TiPt4Al3 in P63/mmc | ML-r2SCAN meta-GGA | worst-axis resistivity scaling figure of merit ρ0 × λ: 35.2 ×10⁻¹⁶ Ω m²